Surrogate-model predictions

crystal; space group; system; method; result
diamond cubic Si; Fd-3m; Au on Si's site next to interstitial Ni; ML-DFT-HSE06; pairing energy (positive means attraction) for Au_Si′ + Ni_i^× ⇌ (Au_Si-Ni_i)′ 0.71 eV
cubic zinc sulfide; F-43m, #216; vacancy-mediated Nb diffusion on the Zn sublattice, zinc-blende, neutral charge state; ML-estimated DFT-r2SCAN; migration barrier 1.68 eV
m-hafnium oxide; -; Co-F pair (Co_i–F_O); ML-DFT-HSE06; pairing energy (positive means attraction) for Fermi level at the conduction band minimum 0.86 eV
alpha-germanium; -; Li-K pair (Li_i–K_Ge); surrogate DFT-HSE06; pairing energy (positive means attraction) for K_Ge′′′ + Li_i^• ⇌ (K_Ge-Li_i)′′ 1.08 eV